Surrogate-model predictions for known or invented materials:

According to ML-r2SCAN, monoclinic Zr-Pd-Cu compound ZrPd8Cu2 in #12 has a bulk modulus of 177 GPa. According to ML-r2SCAN, Rb2Na6Tc2TeO12 in P-1 (at 300 K) has an isotopically pure lattice thermal conductivity of 1.28 W/(m K).